Neural-network predictions for real and hypothetical materials (not first-principles results)

According to ML-r2SCAN+rVV10, amorphous Mg48Si47La5 oxynitride with 58% N (remark: a learned potential made the glass) has an average bond length d_avg of 1.966 angstrom.

At the ML-r2SCAN+rVV10 level, a-GeNbOx (Ge:Nb = 67:33) (remark: a learned potential made the glass) shows an average bond length d_avg of 1.820 angstrom.

At the ML-r²SCAN level, Fe–Zr–Si–B amorphous alloy (51 at.% Fe, 11 at.% Zr, 19 at.% Si and 19 at.% B) (remark: a learned potential made the glass) shows an average bond length d_avg of 2.534 angstrom.

At the ML-r2SCAN+rVV10 level, a-HfNbSiOx (Hf:Nb:Si = 74:19:7) (remark: a learned potential made the glass) shows an average bond length d_avg of 2.061 angstrom.

According to ML-r2SCAN+rVV10, a-As–Se–S (50 at.% As, 6 at.% Se and 44 at.% S) (remark: a learned potential made the glass) has an average bond length d_avg of 2.335 angstrom.

According to ML-r2SCAN+rVV10, a-AlTiHfOx (Al:Ti:Hf = 48:27:25) (remark: a learned potential made the glass) has an average bond length d_avg of 1.940 angstrom.

According to ML-r2SCAN+rVV10, a-ZnMgTiOx (Zn:Mg:Ti = 65:20:15) (remark: a learned potential made the glass) has an average bond length d_avg of 1.982 angstrom.

At the ML-r2SCAN+rVV10 level, amorphous Al79La21 oxynitride with 23% N (remark: a learned potential made the glass) shows an average bond length d_avg of 2.040 angstrom.

According to ML-r²SCAN, Co–Zr–B amorphous alloy (79 at.% Co, 9 at.% Zr and 12 at.% B) (remark: a learned potential made the glass) has an average bond length d_avg of 2.511 angstrom.

At the ML-r2SCAN+rVV10 level, amorphous C71H29 at 2.340 g/cm³ (remark: a learned potential made the glass) shows an average bond length d_avg of 1.473 angstrom.

According to ML-r2SCAN+rVV10, a-As–Te–Se (5 at.% As, 21 at.% Te and 74 at.% Se) (remark: a learned potential made the glass) has an average bond length d_avg of 2.479 angstrom.

At the ML-r2SCAN+rVV10 level, a-W–C–H (7 at.% W, 51 at.% C and 42 at.% H, 2.226 g/cm3) (remark: a learned potential made the glass) shows an average bond length d_avg of 1.604 angstrom.